Estimates, from a fitted model

compound | ML-estimated band-gap energy [eV]
Nd0.1Bi1.9O3: 3.01
BaDy0.37MgBi0.63F: 0.41
Tl8K2Se3I18Cl8: 1.58
CdIn0.8Al0.2Se3: 1.94
MnZnGe2O6: 3.38
Sr2Mg0.97Mn0.03MoO6: 2.20
CdCsSbSe3: 1.84
VNiNaO4: 2.20
Y6SeO12: 3.99
Gd2.7Ga0.3Mg0.5SiS7: 2.82
HgAl2ErLaS7: 2.51
Ge3Sb2.82As0.18O10.5: 3.90
As0.98Sb0.02I3: 2.42
CdHg3(SCl2)2: 2.68
RhCaBa2O6: 1.00
CuGa0.9In0.1S2: 2.33
NbScSe4: 0.67
PbZr0.14Ti0.86O3: 3.73
IrSnS3: 1.26
ScCsTe2: 1.78
Zn1.4Cd1.6As2: 0.48
TlSb2Se4Cl (C2/m): 1.32
Ba3N2: 0.82
ScAg3Se3: 0.86
Cu0.1Hg0.9Cr2Se4: 0.70
Sr8.007Sn2.043Bi7.929Sb0.02Se24: 0.61
Ti0.44Sn0.56PbO3: 3.22
K1.3Cu0.7SnAs2S6: 1.58
ScSe3Y: 1.41
MgTi2N2O10: 3.31
SrTe0.03Se0.97: 3.87
Ca2YbO4 (R-3m): 3.64